Values estimated by a neural network for possibly hypothetical materials

With ML-r²SCAN, we obtain for Sc4InN2S [P-6m2] a bulk modulus of 125 GPa.